Estimates for ideal, clean interfaces

4H SiC (0001)B/P6$_{3}$/m Ba$_{4}$Ta$_{2}$O$_{9}$ (0001) junction; ML-estimated r2SCAN+rVV10; work of separation per unit area: 1.01 J/m²
Pm-3m LaCd (110)/Ia-3 Pr$_{2}$O$_{3}$ (100) junction; ML-estimated r2SCAN+rVV10 (remark: this method failed a lab check: work of separation); work of separation per unit area: 1.52 J/m²